Predictions of a model fitted to DFT:

* Be2GeSe4 (#62), selenium-on-germanium antisite (Se_Ge): ML-HSE06 (remark: further charges may be stable) ε(0/1-) − Ev 1.58 eV
* Al2Rb3As3 (#11), magnesium replacing aluminum (Mg_Al): ML-DD-RSH-CAM (remark: further charges may be stable) ε(0/1-) − Ev 0.42 eV
* ordered GeTe0.5Se0.5 (#160), hydrogen interstitial (H_i): ML-HSE06 (remark: further charges may be stable) ε(0/1-) − Ev 0.00 eV
* Sn2CdBa2O7 (#113), lithium replacing cadmium (Li_Cd): ML-r2SCAN with HSE06 band edges (remark: further charges may be stable) ε(0/1-) − Ev 1.03 eV
* TaLiO3 (#161), niobium replacing tantalum (Nb_Ta): ML-r2SCAN with HSE06 band edges (remark: further charges may be stable) ε(0/1-) − Ev 4.81 eV
* ThZnAsN (P4/nmm), interstitial N: ML-DD-RSH-CAM (remark: further charges may be stable) ε(0/1-) − Ev 0.41 eV
* Ga4ZnAs4S (#44), zinc vacancy (V_Zn): ML-r2SCAN with HSE06 band edges (remark: further charges may be stable) ε(0/1-) − Ev 0.06 eV
* GaCuTe2 (#122), magnesium replacing copper (Mg_Cu): ML-HSE06 (remark: further charges may be stable) ε(0/1-) − Ev 1.40 eV